# A fitted model's guesses for real and hypothetical materials (not calculations)

Compound, Space group, Case, Method, Remark, Result
Ag2CaSnO4 (silver calcium tin oxide), "I-4, tetragonal", Cl_O, ML-DD-RSH-CAM, further charges may be stable, charge-state transition level (+1/0) referenced to the VBM 2.48 eV
C14H13N3, P-1, -, ML-r²SCAN, -, electronic part of the relative permittivity at the r²SCAN level 3.09